Estimated by a model fitted to DFT

Task: estimate the ML-estimated r²SCAN+rVV10 result for cubic antiperovskite Sr3BiN(100) grown on cubic CuCl(100).
Answer: work of separation 1.32 J m-2

Q: What does ML-estimated r²SCAN+rVV10 give for orthorhombic TiGe2(111) grown on tetragonal Zr5Te4(110)?
A: The work of separation is 1.08 J m-2.